Learned estimates of DFT results for materials that may not exist

[ML-r2SCAN+rVV10] Ti₄V₃AuO₁₇ [P1̄]: predicted Eg (direct) = 1.58 eV
[ML-DFT (r2SCAN)] calcium tellurate [I4₁/amd]: predicted Eg (direct) = 3.13 eV
[ML-hybrid DFT (HSE06)] C₄H₁₂Cu₃Mo₂Br₂O₁₀ [P1̄]: predicted Eg (direct) = 2.83 eV
[ML-DFT (r2SCAN)] Sr₂La₂O₅ [P3̄m1]: predicted Eg (direct) = 3.94 eV
[ML-DFT (r2SCAN)] NaAlTiGeO6 [Cm]: predicted Eg (direct) = 3.58 eV
[ML-DFT (r2SCAN)] Ba₂HWO₆ [P1]: predicted Eg (direct) = 1.97 eV
[ML-r2SCAN+U] Sr₂CoZrF₆ [Fm3̄m]: predicted Eg (direct) = 1.02 eV
[ML-r2SCANh] BaBe₃O₄ [P6̄2c]: predicted Eg (direct) = 5.49 eV
[ML-hybrid DFT (HSE06)] YUO₂N₂ [P2₁]: predicted Eg (direct) = 2.30 eV
[ML-DFT (r2SCAN)] K2Cu2NpS4 [C2/m]: predicted Eg (direct) = 0.70 eV
[ML-hybrid DFT (HSE06)] KCrTe₂ [P6₃mc]: predicted Eg (direct) = 1.30 eV
[ML-r2SCAN+rVV10] ordered BaI₀.₅Cl₁.₅ [P4̄m2]: predicted Eg (direct) = 4.89 eV